{"compound": "NiTa2O6", "space_group": "Pbam", "system": "(001) surface", "method": "ML-r2SCAN meta-GGA", "ΔE_H* (r2SCAN) [eV]": 0.03}
{"compound": "MgAl16V9Hg", "space_group": "R-3m", "method": "ML-r2SCAN meta-GGA", "predicted electronic band gap [eV]": 0.00}